# Neural-network predictions for possibly hypothetical materials

| Compound | Symmetry | Functional | Result |
|---|---|---|---|
| LaPt2Ga3 | Cmcm | ML-r2SCAN meta-GGA | lowest plasmon 13.7 eV |
| Cd3InGa5BiSe6 | I4/mmm | ML-r2SCAN+rVV10 | density 6.19 g/cm³ |
| Y6Mn5GaP2Se11 | P4mm | ML-r2SCAN meta-GGA | interband ε2 (2 eV) 4.39 |
| CsLaSnBr6 | P-31c | ML-r2SCAN shifted to the HSE06 gap+SOC | refractive index at 589 nm (across c) 1.90 |